Surrogate-model predictions

ML-HSE06 predicts that a complex of a V_Hf vacancy and an extra, interstitial nitrogen atom in monoclinic HfO2 (remark: shallow levels aren't counted) has a +1/-1 thermodynamic level (from VBM) of 1.95 eV.

surrogate HSE06 predicts that the 1NN complex of C substituting for O with a single Ge atom replacing Ga in β-Ga2O3 (remark: shallow levels aren't counted) has a transition level above valence band (0/-1) of 3.26 eV.